Learned estimates of DFT results for real and hypothetical materials (not simulated directly)

With ML-r²SCAN, we obtain for Pd(BF4)F [P4/n] (at 300 K) an isotopically pure lattice thermal conductivity of 2.6 W/m·K.